Approximate values: calculated results with some random noise added.

The table lists the approximate PBE0 transition level above valence band (+1/0) for a substitutional Mg impurity at the Ga site (Mg_Ga) in beta-Ga2O3 as about 0.43 eV.
With approximate HSE06, the transition level above valence band (-1/-2) for a B–vacancy defect pair (B_C–Vac_Si) in 4H-CSi (P6_3mc) (remark: B_C–v_Si(-1) can rearrange into a lower defect; B_C–v_Si(-2) can rearrange into a lower defect; B_C–v_Si can rearrange into a lower defect) is about 1.92 eV.
For a Lu–Sr defect pair (Lu_Hf–Sr_Hf) in monoclinic HfO2 (P2_1/c) (remark: the host may rearrange around Lu_Hf–Sr_Hf(+2); the host may rearrange around Lu_Hf–Sr_Hf(0)), we find the approximate r2SCAN transition level above valence band (+2/0) to be about 0.2 eV.
Turning to a N–Sr defect pair (N_O–Sr_La) in rhombohedral perovskite AlLaO3, the approximate r2SCAN transition level above valence band (-1/-2) amounts to 1.63 eV.
Using approximate HSE06, we find that the transition level above valence band (+1/0) for Mg on Zn's site next to a vacancy of Zn in wurtzite ZnO (P63mc) is about 0.09 eV.
With approximate r2SCAN, the transition level above valence band (0/-2) for a Zr–vacancy defect pair (Zr_Ga–Vac_Ga) in monoclinic Ga2O3 (remark: Zr_Ga–v_Ga can rearrange into a lower defect) is about 1.05 eV.
Method: approximate r2SCAN; property: transition level above valence band (+2/+1); structure: a W–H defect pair (W_Hf–H_i) in monoclinic HfO4Zr (Pc, an ordered alloy); value: about 1.86 eV.
For a substitutional B impurity at the Be site (B_Be) in wurtzite BeO (P6_3mc) (remark: B_Be(-4) can rearrange into a lower defect; B_Be(-4) may not be converged), the transition level above valence band (-3/-4) at the approximate HSE06 level of theory is about 8.97 eV.
The approximate HSE06 value of the transition level above valence band (-3/-4) for Ca on Ga's site next to a vacancy of Ga in wurtzite GaN (P63mc) (remark: Ca_Ga–v_Ga(-4) may not be converged; Ca_Ga–v_Ga can rearrange into a lower defect) is about 2.8 eV.
When a Cl–vacancy defect pair (Cl_O–Vac_O) in corundum (Al2O3) is treated with approximate r2SCAN, the transition level above valence band (+3/+2) is 2.71 eV.
The approximate r2SCAN result for the transition level above valence band (-1/-3) of Ge on Al's site next to interstitial O in α-Al2O3 (R-3c) is 4.80 eV.
Estimated transition level above valence band (+1/0) for a Cl–vacancy defect pair (Cl_O–Vac_Al) in corundum (Al2O3) (remark: Cl_O–v_Al can rearrange into a lower defect) (approximate HSE06): about 1.0 eV.
We report the approximate r2SCAN transition level above valence band (-1/-2) for a Ga–vacancy defect pair (Ga_Al–Vac_O) in α-Al2O3 (R-3c) as about 6.5 eV.
The approximate r2SCAN data give the transition level above valence band (0/-1) for a Mo–vacancy defect pair (Mo_W–Vac_Se) in 2H-Se2W as about 0.90 eV.
For the transition level above valence band (+2/0) for an O–H defect pair (O_N–H_i) in wurtzite GaN, the approximate r2SCAN value is about 1.26 eV.
